Formula  Symmetry  System  Method  Remark  Result
CuAl5O8  F-43m  Gd on Cu's site, in the growth that favours it most  ML-r2SCAN with HSE06 band edges  further charges may be stable  formation energy with Fermi level in mid gap 4.04 eV
lithium vanadium tin oxide Li₆V₁₀Sn₃O₂₈  P-1  -  ML-r2SCAN+U and HSE06  -  static dielectric constant 19.6
amorphous Si62Co19Al19 oxide  -  -  ML-r2SCAN+rVV10  a learned potential made the glass  density 2.67 g/cm³
amorphous Al51La35P14 oxynitride with 16% N  -  -  ML-r2SCAN+rVV10  a learned potential made the glass  formation energy -3.04 eV/atom
Mo2 Na6 O18 W1 Zr3  P1  -  ML-r2SCAN and HSE06  -  static dielectric constant 29.0
intermetallic Sc₂WRh₉  P4/mmm  -  ML-r2SCAN  -  estimated band gap 0.00 eV
Sr3BiP  P21/c  -  ML-r2SCAN+rVV10  -  electron effective mass 0.167 electron masses
Ca4 Ga1 O10 Sc1 Y2  P2₁/c  (11-3)-oriented surface  ML-PBEsol  -  surface energy 1.17 J/m²
bcc K(110) deposited on orthorhombic Co₂Si(100)  -  -  ML-r2SCAN+rVV10  this method failed a lab check  work of separation 1.24 J/m²
interface between Cu(001) and YF₃(010)  -  -  ML-r2SCAN+rVV10 with HSE06 band edges  -  electron barrier 3.67 eV
H1 K1 Mn4 O11 P1  P1  -  ML-r2SCAN+U  -  estimated band gap 0.90 eV
Ba3As2S6  R3c  neutral S vacancy, S-rich  ML-r2SCAN  -  formation energy 1.67 eV
MoC (molybdenum monocarbide)  P-6m2  migration of the carbon vacancy, path: the easiest  ML-r2SCAN on a learned potential's paths  -  migration barrier 3.31 eV
β-Al₁.₅In₀.₂₅Ga₀.₂₅O₃/β-AlGa₀.₅In₀.₅O₃ on a (−201) β-Al₁.₅Ga₀.₅O₃ substrate  -  -  an ML model of a dielectric-dependent hybrid + spin-orbit coupling  this method failed a lab check  electron barrier from the first layer into the second -0.82 eV
BiSbSe3  Pnma  -  ML-HSEsol  -  formation energy -0.34 eV per atom
Ru3Sr on amorphous HfO2 with 7 O/nm² between them  -  -  ML-r2SCAN  a learned potential made the glass; this method failed a lab check  effective work function 3.69 eV
Y5Si3 on diamond(001)  -  -  ML-r2SCAN  -  interface energy 3.45 J/m²
Ge2 Mg1 O7 Sr2  C2/c  (021)-oriented surface  ML-r2SCAN  -  surface energy 0.98 J/m²
Cu2 O5 Si2  P1  -  ML-r2SCAN  -  formation energy -2.08 eV per atom
Ca (calcium metal)  P6₃/mmc  Bi at infinite dilution  ML-r2SCAN  -  heat of solution from its element -2.01 eV
orthorhombic ScAlN₂(010) [wurtzite (10-10)]/tetragonal SrO₂(001)  -  -  ML-r2SCAN+rVV10 with HSE06 band edges  -  valence offset (film less substrate) 1.47 eV
CaO (burnt lime)  Fm-3m  neutral vacant calcium site, Ca-rich conditions  ML-r2SCAN  -  formation energy 9.25 eV
AsPO3  P21/c  -  ML-DD-r2SCANH with spin-orbit coupling  -  estimated band gap 7.24 eV
titanium vanadium nitride Ti₄VN₄  I4/m  V–N exchange defect, charge: 0  ML-r2SCAN  -  energy to exchange two nearby atoms 7.75 eV